Estimates, from a fitted model

Columns: ML-estimated Debye temperature [K]; ML-estimated hardness H [GPa]; ML-estimated highest zone-centre phonon frequency [meV]
Sr-Gd compound SrGd: 150 0.452 12.1
lanthanum platinum germanide (LaPt3Ge2): 240 4.93 28.3
lutetium scandium manganese silicide (Lu0.72Sc0.28MnSi): 360 7.8 45.5
manganese iron cobalt germanide (Mn0.11FeCo1.89Ge): 420 6.1 33.6
Cu3 Ir3 Sb4: 240 4.99 28.8
SrCu2As1.6Sb0.4: 230 2.53 25.3
NdTa2Rh3: 250 6.0 29.6
In-Mo compound InMo: 330 3.45 32.2
SbCoPt0.2Rh1.8: 300 4.62 31.6
Ce-Ta-Ir compound CeTaIr: 180 5.6 27.1
ruthenium iridium phosphide (RuIr2P2): 320 11.5 60.2
Nb5Cu2Ga: 340 8.9 36.1
Ti-Ni-Sn compound Ti2.46Ni2Sn0.54: 360 7.6 36.9
europium zirconium sulfide (Eu2Zr2S7): 290 3.20 46.2
cobalt strontium terbium telluride (CoSrTbTe4): 180 2.02 24.9
B2 Ir2 N1: 290 15.3 133
Cu2.89Ag0.11SbSe4: 230 1.83 27.2
orthorhombic lanthanum iron nitride (LaFeN2) (Pnma): 400 6.5 84.6
Ca5Sn2P6: 360 4.09 44.3
As1 Ba1 Ca1 F1: 270 3.19 32.8
Ga3 P2 Sb2 Tm1: 290 5.0 44.0
strontium cobalt phosphide (SrCo2P9): 540 10.4 62.2
Sr-Al-Au compound Sr2Al2.3Au6.7: 180 3.88 32.3
CaFe3N (Pm-3m): 430 7.5 68.0